Properties predicted by machine learning for real and hypothetical materials (not calculations)

AgF6Sr in No. 166 by ML-r2SCAN => daylight transmittance of a 10 nm film 77.5 %
Si9TcBRh2W3 in Cmcm by ML-r2SCAN => daylight transmittance of a 10 nm film 23.4 %
Ba2Ir4LaSi4 in No. 63 by ML-r2SCAN => daylight transmittance of a 10 nm film 32.3 %
Mn2Nb4P4RuSc2W in No. 187 by ML-r2SCAN => daylight transmittance of a 10 nm film 19.3 %
Ba2Bi3Pt2 in No. 12 by ML-r2SCAN+rVV10 => daylight transmittance of a 10 nm film 31.0 %
Ge2La3Ta in No. 71 by ML-r2SCAN => daylight transmittance of a 10 nm film 25.5 %
Ga2La2Mg in No. 65 by ML-r2SCAN => daylight transmittance of a 10 nm film 24.7 %
Rh6Sc5Sn in No. 65 by ML-r2SCAN => daylight transmittance of a 10 nm film 39.9 %
AlGaPd2Sr in No. 129 by ML-r2SCAN => daylight transmittance of a 10 nm film 41.5 %
Y4TiMnAl6Au6 in P-3m1 by ML-r2SCAN => daylight transmittance of a 10 nm film 28.9 %
HfPdY2 in No. 123 by ML-r2SCAN => daylight transmittance of a 10 nm film 30.8 %
BaCuIr3 in I4mm by ML-r2SCAN => daylight transmittance of a 10 nm film 18.7 %